ML estimates (not first-principles results):

[ML-r2SCAN+rVV10] single-layer PdSe2 in contact with PdBi2: work of adhesion W_adh for rigid separation = 0.44 J m⁻²
[ML-r²SCAN] non-crystalline Si0.54Al0.46O1.354N0.277 (remark: a learned potential made the glass): per-atom formation energy = -2.63 eV per atom
[ML-r²SCAN] MnCo2Ir [No. 47], (001) surface: WF = 4.51 eV
[ML-r2SCAN+rVV10] non-crystalline 65.8ZrO2–24.2Nb2O5–10.1La2O3 (mol%) (remark: a learned potential made the glass): elastic modulus (E) = 105 GPa
[ML-r²SCAN] Ho5Hf3Sc3Rh3 [P-3m1]: plasma energy ħω_p = 1.97 eV
[ML-r2SCAN+rVV10] CdCN2(01-12) [R-3m]/SnO(001) [P4/nmm] junction (remark: this method failed a lab check): separation work = 0.37 J m⁻²
[ML-r²SCAN] Nb3O4 [No. 176], (11-20) surface: surface energy per unit area = 1.32 J m⁻²
[ML-r2SCAN with hybrid band edges] amorphous Al0.5La0.5O1.29N0.14/single-layer MoS2 heterojunction (remark: a learned potential made the glass; this method failed a lab check): ΔE_c (barrier for electrons) = 3.17 eV
[ML-HSE06] Ca5SnO6 [C2/m]: high-frequency dielectric constant ε_∞ = 4.07
[ML-r²SCAN] Sc2Fe5C4 [Fmmm]: plasma energy ħω_p = 2.75 eV
[ML-HSE06 + SOC] Si1−xGex (x = 0.03125)/Hg0.3125Cd0.0625Mg0.625S on Ge(001) (remark: this method failed a lab check): E_v(Si0.96875Ge0.03125) - E_v(Hg0.3125Cd0.0625Mg0.625S) = 1.46 eV
[ML-r2SCAN+rVV10] single-layer WSi2N4 in contact with Sb(0001): work of adhesion W_adh for rigid separation = 0.25 J m⁻²
[ML-r2SCAN+rVV10 with HSE06 band edges] NiAl(110) on SiO2(111) (α-cristobalite structure): n-SBH = 4.49 eV
[ML-r2SCAN with HSE06 band edges] Nb3Pb in contact with CdZnTe2(001) (remark: this method failed a lab check): n-SBH = 0.78 eV
[ML-HSE06 + SOC] AlAs1−xSbx (x = 0.875)/In0.125Al0.875As0.5Sb0.5 on InP(001) (remark: this method failed a lab check): E_v(AlAs0.125Sb0.875) - E_v(In0.125Al0.875As0.5Sb0.5) = 0.31 eV
[ML-r²SCAN] MgPdAl [No. 189], neutral missing Mg atom (VMg), Mg-rich: E_form = 1.69 eV
[ML-r2SCAN+rVV10 with HSE06 band edges] Ba2MgWO6(100) [Fm-3m] contacted by HoS(100) [Fm-3m] (remark: this method failed a lab check; 4f levels left out): n-SBH = 0.18 eV
[ML-r2SCAN with HSE06 band edges] GeTi3O8 [No. 154], Al-for-Ge substitution (AlGe) (remark: further charges may be stable): acceptor level (0/−) above E_v = 1.41 eV
[ML-r²SCAN] Ti6TaRu7 [No. 148], (11-20) surface: surface energy per unit area = 2.90 J m⁻²
[ML-HSE06 + SOC] Si1−xGex (x = 0.65625)/Si1−xGex (x = 0.5) on Si0.75Ge0.25(001) (remark: this method failed a lab check): E_v(Si0.34375Ge0.65625) - E_v(Si0.5Ge0.5) = 0.18 eV
[an ML model of the study of adsorption in HSE06 (starting from r2SCAN+rVV10's structures)] HfSc2Sb [I-4], (110) surface: HSE06-calculated oxygen adsorption energy ΔE_O = -3.49 eV
[ML-HSE06] LaTcO3Br [No. 51]: predicted E_g = 2.77 eV
[ML-r2SCAN+rVV10] XeF4(100) [P2_1/c]/BaSe(100) [Fm-3m] junction, fit 2 (remark: this method failed a lab check): separation work = 1.33 J m⁻²
[ML-r2SCAN+rVV10 with HSE06 band edges] Pnma Sb2Se3(101) on F-43m NbRuSb(110): E_v(Sb2Se3) - E_v(NbRuSb) = -0.35 eV